crystal	symmetry	system	theory	remark	result
WP2 on ZnO(0001)	-	-	ML-r2SCAN	-	interface energy 1.3 J/m²
SbCaIn2O6	R3	-	ML-HSE06	-	estimated band gap 0.6 eV
Ti3PdO8	Cmmm	neutral V(O), O-rich chemical potentials	ML-r2SCAN	-	formation energy 1.8 eV
lanthanum	P63/mmc	Ti as a dilute alloying solute	ML-r2SCAN	-	heat of solution from its element 0.8 eV
Ta2N(10-10) on hexagonal MoTe2(0001)	-	-	ML-r2SCAN+rVV10	this method failed a lab check	work of separation 1.3 J/m²
Cs6Pu3Sc2Cu6Bi2Se18	P1	-	ML-r2SCAN+rVV10	-	electron effective mass 15 electron masses
Hf2Ta3Si3Ru2Pt5	P-4m2	-	ML-r2SCAN	-	formation energy -0.9 eV per atom
Sr2InNbO6	Fm-3m	neutral V(Sr), Sr-rich chemical potentials	ML-r2SCAN	-	formation energy 9.2 eV
IrNb on amorphous HfO2 with 7 O/nm² between them	-	-	ML-r2SCAN	a learned potential made the glass; this method failed a lab check	effective work function 4.6 eV
NaAgSbP	Pna21	-	ML-HSE06	-	estimated band gap 0.9 eV
Pca21 HfO2(100) on Pm-3m ZrRu(100), fit 2	-	-	ML-r2SCAN+rVV10	this method failed a lab check	work of separation 2.8 J/m²
BiPO4(10-10)/rhombohedral LaAlO3(10-14) heterostructure	-	-	ML-r2SCAN+rVV10 with HSE06 band edges	-	valence offset (film less substrate) -0.7 eV
YScGaSbO7	Ima2	-	ML-r2SCAN	-	shear modulus 87 GPa
IrPdPt (0001) surface	P-3m1	-	ML-r2SCAN+rVV10	-	surface energy 1.9 J/m²
Hg0.3125Cd0.6875S/CdS on CdS(001)	-	-	ML-HSE06 + spin-orbit coupling	this method failed a lab check	hole barrier from the first layer into the second 0.2 eV
MgBe7S8	C2	-	ML-r2SCAN	-	shear modulus 55 GPa
CaCoSi2	P4/nbm	-	ML-r2SCAN	-	phonon-limited resistivity at 300 K 32 μΩ cm
Ge3In	R3m	(0001) surface	ML-rev-vdW-DF2	-	surface energy 0.7 J/m²
bilayer MoO3	-	-	ML-r2SCAN+rVV10	this method failed a lab check	work of separation 0.38 J/m²
Ir5O4Al	P4/m	-	ML-r2SCAN	-	phonon-limited resistivity at 300 K 15 μΩ cm
PdAs	Pnma	-	ML-r2SCAN	without LO-TO splitting	highest zone-center phonon 226 cm⁻¹
calcium thiocyanate	C2/c	N(S)	ML-HSE06	further charges may be stable	transition level above valence band (0/-1) 1.4 eV
GaTh3N5 (100) surface	P4/ncc	-	an ML model of the study of adsorption in HSE06 (starting from r2SCAN+rVV10's structures)	-	adsorption energy of S by HSE06 -1.4 eV
amorphous Sn0.59In0.28Hf0.07Al0.06O1.83	-	-	ML-r2SCAN+rVV10	a learned potential made the glass	Young's modulus 126 GPa
NaCaO(OH)	P21	-	ML-HSEsol	-	formation energy -2.0 eV per atom
Ru3Os on amorphous ZrO2	-	-	ML-r2SCAN	a learned potential made the glass	unrelaxed work of separation 2.2 J/m²
brownmillerite Sr2ScGaO5	-	Au(Sr)	ML-DD-RSH-CAM	further charges may be stable	transition level above valence band (0/-1) 2.8 eV
ScAl3(100) on Nb3B2(110), coincidence cell 2	-	-	ML-r2SCAN+rVV10	this method failed a lab check	work of separation 4.0 J/m²
amorphous C56B31Fe13 at 2.801 g/cm³	-	-	ML-r2SCAN+rVV10	a learned potential made the glass	formation energy 0.4 eV/atom
SnHfO4	I-4	(100) surface	ML-r2SCAN	-	ionization energy 8.0 eV
VN(110) (rock salt structure)–Sr(001) interface	-	-	ML-r2SCAN+rVV10	this method failed a lab check	work of separation 2.1 J/m²
InTaO4(010) (wolframite structure)–Fe(110) interface	-	-	ML-r2SCAN+rVV10 with HSE06 band edges	-	electron barrier 1.4 eV